# Output of a DFT surrogate for possibly hypothetical materials

We ran ML-HSE06+SOC on the Cd0.4375Zn0.5625S/Ge heterojunction, (001) orientation, at the in-plane lattice constant of Al0.0625Ga0.9375As (remark: this method failed a lab check) and found that its electron barrier from the first layer into the second is 0.16 eV.

When amorphous SiO2/HfO2 with an oxide layer of 50% Sc and 50% Yb is calculated with ML-DFT (r2SCAN) (remark: a learned potential made the glass; this method failed a lab check; the HfO2 is largely crystalline), the threshold shift is -0.179 V.

We ran ML-DFT (r2SCAN) on a pair of Ga_Sn and Sn_Ga antisite defects in SnGaRh2 (Fm-3m, cubic) (charge: 0) and found that its energy to exchange two nearby atoms is 0.08 eV.

When Fe incorporated on the Mg sublattice in MgNaAs (P4/nmm, tetragonal) is calculated with ML-r²SCAN with HSE06 band edges (remark: further charges may be stable), the transition level above valence band (0/-1) is 1.66 eV.